Surrogate-model predictions

When nickel diantimonide (101)/tin disulfide (0001) is calculated with ML-r²SCAN+rVV10 (remark: this method failed a lab check: work of separation), the W_sep is 0.29 J/m^2.

When Im-3m Li(110) on P6/mmm TaB2(10-12) is calculated with ML-r²SCAN+rVV10, the W_sep is 2.61 J/m^2.

When I-4 Zr3Te(110) on Fm-3m AgCl(110) is calculated with ML-r²SCAN+rVV10 (remark: this method failed a lab check: work of separation), the W_sep is 3.13 J/m^2.

When MgCu₂(100)/FeNi(001) is calculated with ML-r²SCAN+rVV10, the W_sep is 2.94 J/m^2.

We ran ML-r²SCAN+rVV10 on Re(0001) on TiO2-ended BaTiO3(001) (cubic perovskite structure) (remark: this method failed a lab check: a work of adhesion's change between two substrates) and found that its W_sep is 2.15 J/m^2.

We ran ML-r²SCAN+rVV10 on Al3Sc(111) on SnO2-ended BaSnO3(001) (cubic perovskite structure) (remark: this method failed a lab check: a work of adhesion's change between two substrates) and found that its W_sep is 2.19 J/m^2.

When ferroelectric orthorhombic zirconia(100)/cubic carbon(100) is calculated with ML-r²SCAN+rVV10, the W_sep is 2.84 J/m^2.

We ran ML-r²SCAN+rVV10 on Gd₂BiO₂(001)/LiPb(10-11) and found that its W_sep is 1.57 J/m^2.

When NdZn(110)/SnSb₂Te₄(0001) is calculated with ML-r²SCAN+rVV10 (remark: this method failed a lab check: work of separation), the W_sep is 1.59 J/m^2.

We ran ML-r²SCAN+rVV10 on HoMg(100)/magnesium silicide (110) (remark: this method failed a lab check: work of separation) and found that its W_sep is 1.92 J/m^2.

When bismuth telluride (0001)/zirconium molybdate (20-1) is calculated with ML-r²SCAN+rVV10, the W_sep is 0.33 J/m^2.

We ran ML-r²SCAN+rVV10 on ruthenium(0001)/calcium bromide (110) (remark: this method failed a lab check: work of separation) and found that its W_sep is 0.58 J/m^2.

When SrPd₂(110)/AlInN₂(100) [wurtzite (11-20)] is calculated with ML-r²SCAN+rVV10 (remark: this method failed a lab check: work of separation), the W_sep is 2.02 J/m^2.

When platinum(110)/ThNi₂(0001) is calculated with ML-r²SCAN+rVV10, the W_sep is 4.96 J/m^2.

We ran ML-r²SCAN+rVV10 on nickel monoaluminide (110)/PrPt₂(110) and found that its W_sep is 3.05 J/m^2.

When holmium(10-10)/dinickel silicide (100) is calculated with ML-r²SCAN+rVV10, the W_sep is 3.86 J/m^2.

We ran ML-r²SCAN+rVV10 on dititanium oxide (10-10)/titanium nitride (100) and found that its W_sep is 3.53 J/m^2.

We ran ML-r²SCAN+rVV10 on trititanium aluminide (10-10)/Ti₅Al₂C₃(0001) and found that its W_sep is 3.98 J/m^2.

When YNi₂(100)/scandium antimonide (100) is calculated with ML-r²SCAN+rVV10, the W_sep is 1.98 J/m^2.

We ran ML-r²SCAN+rVV10 on Pnma SrRuO3(010) on P63/mmc Os(10-10) and found that its W_sep is 3.98 J/m^2.

When silver tetrafluoroaurate (112)/titanium dioxide (101) [I4₁/amd] is calculated with ML-r²SCAN+rVV10, the W_sep is 0.54 J/m^2.

We ran ML-r²SCAN+rVV10 on AlInAs₂(100) [zincblende (110)]/strontium pyroniobate (010) and found that its W_sep is 1.15 J/m^2.

When P6/mmm AlB2(10-11) on P63/mmc Co(10-10) is calculated with ML-r²SCAN+rVV10, the W_sep is 4.2 J/m^2.

When the Pd-terminated PdCoO₂(0001)–copper(001) interface is calculated with ML-r²SCAN+rVV10 (remark: this method has passed no lab check, and failed one on pairs that react), the W_sep is 4.42 J/m^2.

We ran ML-r²SCAN+rVV10 on potassium uranate (001)/calcium hydride chloride (001) and found that its W_sep is 0.17 J/m^2.

When YCo₅(0001)/cuprous oxide (110) is calculated with ML-r²SCAN+rVV10 (remark: this method failed a lab check: work of separation), the W_sep is 2.43 J/m^2.

When Pd₂B(010)/ditungsten carbide (101) is calculated with ML-r²SCAN+rVV10, the W_sep is 3.47 J/m^2.

When LaCu₂(10-11)/lanthanum hexaboride (111) is calculated with ML-r²SCAN+rVV10, the W_sep is 1.97 J/m^2.

We ran ML-r²SCAN+rVV10 on I-4 Ti3Ge(110) on Cmcm CaPtO3(110) (remark: this method failed a lab check: work of separation) and found that its W_sep is 5.22 J/m^2.

When zinc(0001)/BST50(110) [perovskite (100)] is calculated with ML-r²SCAN+rVV10 (remark: this method failed a lab check: work of separation), the W_sep is 0.76 J/m^2.

We ran ML-r²SCAN+rVV10 on Fm-3m CoSi2(111) on Pm-3m SrTiO3(100) (remark: this method failed a lab check: work of separation) and found that its W_sep is 1.07 J/m^2.

We ran ML-r²SCAN+rVV10 on Fm-3m Ca(100) on Fd-3m YPt2(110) and found that its W_sep is 2.84 J/m^2.